Crystal	Symmetry	Functional	Remark	Result
Zn5TeSeF	C2/c, #15	ML-r²SCAN+rVV10	-	estimated electronic band gap 0.0 eV
a-Te0.68As0.24Ge0.08	-	ML-r²SCAN+rVV10	a learned potential made the glass	ρ 5.4 g/cm³